Surrogate-model predictions

According to estimated r²SCAN+rVV10, YSi(001) [Cmcm]/ZrRh3(100) [Pm-3m] has an interfacial work of separation of 4.1 J m⁻².
According to estimated r²SCAN+rVV10, FeAl3Si2(001) [Pbcn]/VB(010) [Cmcm] has an interfacial work of separation of 4.7 J m⁻².
At the estimated r²SCAN+rVV10 level, Fm-3m Rh(110) on P3121 BeF2(10-11) (remark: this method failed a lab check: work of separation) shows an interfacial work of separation of 0.7 J m⁻².
At the estimated r²SCAN+rVV10 level, Rh(001) on YAlO3(001) (orthorhombic perovskite structure) (remark: this method failed a lab check: a work of adhesion's change between two substrates) shows an interfacial work of separation of 1.8 J m⁻².
At the estimated r²SCAN+rVV10 level, R-3m HgIn(10-14) on Pnma Li3PO4(100) (remark: this method failed a lab check: work of separation) shows an interfacial work of separation of 0.4 J m⁻².
According to estimated r²SCAN+rVV10, WC(11-20) [P-6m2]/NbAu2(10-10) [P6/mmm] has an interfacial work of separation of 4.9 J m⁻².
According to estimated r²SCAN+rVV10, Co3O4(100) [Fd-3m]/PdSe2(001) [Pbca] has an interfacial work of separation of 0.9 J m⁻².
According to estimated r²SCAN+rVV10, C(0001) [P63/mmc]/HfO2(001) [P42/nmc] (remark: this method failed a lab check: work of separation) has an interfacial work of separation of 0.3 J m⁻².
According to estimated r²SCAN+rVV10, Sm(0001) [P63/mmc]/Si3Ge(112) [P-4m2] [diamond structure (110)] (remark: this method failed a lab check: work of separation) has an interfacial work of separation of 3 J m⁻².
According to estimated r²SCAN+rVV10, Im-3m Na(100) on Fm-3m Ni(100) has an interfacial work of separation of 1.5 J m⁻².
According to estimated r²SCAN+rVV10, Ti3AlC(110) [Pm-3m]/Ni3Sn4(001) [C2/m] has an interfacial work of separation of 3.6 J m⁻².
At the estimated r²SCAN+rVV10 level, RuAl(111) [Pm-3m]/Ba3In2O6(001) [I4/mmm] (remark: this method failed a lab check: work of separation) shows an interfacial work of separation of 1.7 J m⁻².